Neural-network predictions for possibly hypothetical materials

Calculations on the (001) face of GaAsS₃ in Pnma (from the bulk band edges) with ML-DFT-HSE06 yield an ionisation energy of 6.30 eV. Calculations on Ca4Sn3GeN8 in R-3m with ML-DFT-r2SCAN yield a bulk elastic modulus of 159 GPa. With ML-r²SCAN with HSE06's shift, we obtain for amorphous Sn52Al38Co10 oxide (remark: a learned potential made the glass; this method failed a lab check) an estimated Tauc gap of 2.99 eV. With ML-G0W0 with spin-orbit coupling, we obtain for BaSrSnSe₂S₂ in Pnma an estimated E_gap of 3.36 eV. With ML-r²SCAN+rVV10, we obtain for bilayer ZrNbS4 (remark: this method failed a lab check) an interfacial work of separation of 0.328 J/m^2. With ML-DFT-HSE06, we obtain for F on S's site in Sc4Se3S3 in P21/m (remark: further charges may be stable) an acceptor level (0/-1) above Ev of 1.90 eV. Calculations on amorphous 25.9Al₂O₃-47.6MgO-10.2Ta₂O₅-16.3SiO₂ (mol%) with ML-DFT-HSE06 (remark: a learned potential made the glass) yield an estimated Eg (with band tails) of 5.21 eV. With ML-r²SCAN+rVV10, we obtain for amorphous Zr57Mg38Nb5 oxide (remark: a learned potential made the glass) a Young modulus of 133 GPa. With ML-r²SCAN+rVV10, we obtain for LaInO₃(100) with a Ti(0001) overlayer (remark: this method failed a lab check) an ideal work of separation (W_sep) of 4.06 J/m^2. With an ML model of a dielectric-dependent hybrid + SOC, we obtain for the β-Al₁.₂₅In₀.₂₅Ga₀.₅O₃/β-AlₓIn₁₋ₓGaO₃ (x = 0.75) heterojunction on a (010) β-Al₀.₂₅Ga₁.₇₅O₃ substrate (remark: this method failed a lab check) a conduction band offset Ec(β-Al₀.₇₅In₀.₂₅GaO₃) − Ec(β-Al₁.₂₅In₀.₂₅Ga₀.₅O₃) of -0.24 eV. With ML-r²SCAN+rVV10 with HSE06 band edges, we obtain for Co(10-11) [P6₃/mmc]/CaPdF₆(01-12) [R-3] (remark: this method failed a lab check) an electron Schottky barrier of 0.99 eV. With ML-DFT-PBEsol, we obtain for a neutral N vacancy in ScHf6N9 in P-31m (N-rich) a defect formation enthalpy ΔHf of 3.47 eV. Calculations on P21/m ZrTe3(001) on I4/mmm Sr2TiO4(001) with ML-r²SCAN+rVV10 with HSE06 band edges (remark: this method failed a lab check) yield an electron Schottky barrier of 2.85 eV. With ML-r²SCAN+U, we obtain for Rb₂NaVCl₆ in C2/m a hole effective mass mh* of 11.6 mₑ. With ML-DD-RSH-CAM, we obtain for a Ba-on-Mn antisite (Ba_Mn) in BaMnO₂ in I-42d (remark: further charges may be stable) an acceptor level (0/-1) above Ev of 3.83 eV. With ML-DFT-r2SCAN, we obtain for amorphous 84.4SiO₂-9.2Sc₂O₃-6.4La₂O₃ (mol%) (remark: a learned potential made the glass) an estimated Eg (with band tails) of 4.43 eV. Calculations on PaSiO4Br in C2/m with ML-DFT-r2SCAN yield a hole effective mass mh* of 1.94 mₑ. Calculations on amorphous Te65Al35 oxynitride with 51% N with ML-r²SCAN+rVV10 (remark: a learned potential made the glass) yield an energy of formation of -1.05 eV atom⁻¹. Calculations on a Ru(11-20) contact to 1L-HfSe₂ with ML-r²SCAN+rVV10 yield an unrelaxed W_sep of 2.11 J/m^2. Calculations on the (310) surface of SiB2S3 in Im-3 (from the bulk band edges) with ML-DFT-r2SCAN yield an ionisation energy of 5.63 eV. Calculations on the (001) face of Co₃AuGa₂ in P4/mmm with ML-DFT-r2SCAN yield a γ_surf of 1.34 J/m^2. Calculations on the (10-17) face of Mg₁₆PdTi₁₅O₄₈ in R3 (from the bulk band edges) with ML-DFT-HSE06 yield an ionisation energy of 8.12 eV. Calculations on a Bi(0001) contact to 1L-BiOCl with ML-r²SCAN+rVV10 yield an unrelaxed W_sep of 0.26 J/m^2. Calculations on InAs0.875P0.125/InAs0.5Sb0.5 on InP(001) with ML-HSE06 + SOC (remark: this method failed a lab check) yield a valence band offset Ev(InAs₀.₈₇₅P₀.₁₂₅) − Ev(InAs₀.₅Sb₀.₅) of -0.64 eV. Calculations on GdV2O4 in P31m with ML-DFT-r2SCAN yield an average linear thermal expansion coefficient at 300 K of 6.9 ppm/K. With ML-DFT-r2SCAN, we obtain for the interface between Fe₃Mn and a-HfO₂ (remark: a learned potential made the glass; this method failed a lab check) an effective work function of the metal on the dielectric of 4.15 eV. With ML-DFT-PBEsol, we obtain for the (01-18) face of ZrNb₃N₄ in R-3m a γ_surf of 1.49 J/m^2. With ML-DFT-r2SCAN, we obtain for Sc₃Rh in Pnma an estimated E_gap of 0.00 eV. With ML-DFT-r2SCAN, we obtain for amorphous W67B14Ni19 (remark: a learned potential made the glass) an energy of formation of 0.21 eV atom⁻¹. Calculations on a Ti₃C₂Cl₂ contact to 1L-MoS₂ with ML-r²SCAN+rVV10 with HSE06 band edges (remark: this method failed a lab check) yield an electron Schottky barrier of 0.47 eV. With ML-r²SCAN with HSE06 band edges, we obtain for a Co monovacancy (V_Co) in Co₃InGeS₂ in R-3m (in the growth that favours it most) (remark: further charges may be stable) a defect formation energy at mid-gap of 1.20 eV. With ML-DFT-r2SCAN, we obtain for amorphous Ta63La37 oxide (remark: a learned potential made the glass) a static relative permittivity of 20.2.